Rough figures, taken from calculations and perturbed at random.

With approximate PBE0, the transition level above valence band (-1/-2) for the (S_N–Ge_Al) defect complex in wurtzite AlN (P6_3mc, #186) is 6.06 eV.
For the transition level above valence band (+1/0) of the (Zn_Sn–Ta_Sn) defect complex in rutile SnO2, approximate HSE06 yields about 0.0 eV.
Going by approximate HSE06, the transition level above valence band (+1/0) for the (Si_Hf–N_O) defect complex in zircon-type HfSiO4 should be 2.1 eV.
The approximate PBE0 functional places the transition level above valence band (-1/-3) for the (Sn_Hf–Al_Hf) defect complex in monoclinic HfO2 at 5.2 eV.
[approximate HSE06] The transition level above valence band (0/-2) for the (Zr_Al–C_Al) defect complex in alpha-Al2O3 (R-3c, #167) (remark: C_Al–Zr_Al(0) has rearranged away from the named sites; C_Al–Zr_Al(-2) has rearranged away from the named sites; the host may rearrange around C_Al–Zr_Al(-2)) is 5.50 eV.
If approximate HSE06 is used for the (N_O–Ca_Ga) defect complex in β-Ga2O3 (remark: Ca_Ga–N_O(+1) has rearranged away from the named sites; the host may rearrange around Ca_Ga–N_O(+1)), the resulting transition level above valence band (+1/-1) is 1.93 eV.
The table lists the approximate PBE0 transition level above valence band (0/-1) for Fe on Ga's site in β-Ga2O3 (C2/m) as about 4.4 eV.
Within the approximate r²SCAN approximation, the transition level above valence band (+1/0) for the (Vac_Si–Sn_Ge) defect complex in zinc-blende Si0.5Ge0.5 (an ordered alloy) takes the value -0.3 eV.
Approximate HSE06 transition level above valence band (+1/-1) for the (H_i–Vac_S) defect complex in zinc-blende ZnS: about 2.68 eV.
For the transition level above valence band (-2/-3) of Li on Mg's site next to a vacancy of Mg in MgO (Fm-3m), approximate r²SCAN yields 0.93 eV.
The transition level above valence band (0/-1) obtained with approximate r²SCAN for the (Vac_S–O_S) defect complex in 2H-MoS2 (P6_3/mmc, #194) is 1.03 eV.
Within approximate r²SCAN, the transition level above valence band (-2/-3) for the (Vac_Y–Vac_O) defect complex in cubic Y2O3 comes to 4.99 eV.
Modelling Ca on Hf's site next to W on Hf's site in monoclinic HfO2 (P21/c) (remark: the host may rearrange around Ca_Hf–W_Hf(+3); the host may rearrange around Ca_Hf–W_Hf(+2)) with approximate r²SCAN, one finds that the transition level above valence band (+3/+2) is about -0.29 eV.
Result for Ti on Al's site next to Zr on Al's site in α-Al2O3 (R-3c), approximate r²SCAN level, transition level above valence band (+2/+1): about 3.16 eV.
